# Machine-learning estimates for known or invented materials

a-Sn-In-B-O (cation ratio Sn:In:B = 63:21:16) | ML-r²SCAN+rVV10 (remark: a learned potential made the glass) | density (d) 6.19 g/cm³
amorphous Fe78B11Nb6Cr5 | ML-DFT (r2SCAN) (remark: a learned potential made the glass) | density (d) 7.54 g/cm³
amorphous Si59Ti23Pb18 oxide | ML-r²SCAN+rVV10 (remark: a learned potential made the glass) | density (d) 3.68 g/cm³
zirconium-nickel-phosphorus amorphous alloy (63 at.% Zr, 7 at.% Ni and 30 at.% P) | ML-DFT (r2SCAN) (remark: a learned potential made the glass) | density (d) 6.18 g/cm³